Calculated results with some random noise added

Calculations on Al on Si's site next to vanadium (V, which isn't a vacancy) on Si's site in 4H-SiC (space group P63mc) with approximate HSE06 yield a binding energy (positive if they attract) (Al_Si(-1) + vanadium_Si(-1) → Al_Si–vanadium_Si(-2)) of -0.25 eV. Calculations on P on Ge's site next to Y on Ge's site in hexagonal GeO2 with approximate HSE06 (remark: Y_Ge can rearrange into a lower defect) yield a pair binding energy at total charge 0 of 1.49 eV. Calculations on a nearest-neighbor pair of an extra, interstitial H atom and O at a N site in wurtzite AlN (space group P63mc) with approximate HSE06 yield a pair binding energy (O_N(+1) + H_i(-1) → O_N–H_i(0)) of 0.64 eV. With approximate HSE06, we obtain for a nearest-neighbor pair of Ga substituting for As and B in place of one Ga atom in ZB GaAs (remark: B_Ga–Ga_As(-2) can rearrange into a lower defect; B_Ga–Ga_As can rearrange into a lower defect) a binding energy evaluated at the conduction band's bottom of 0.24 eV.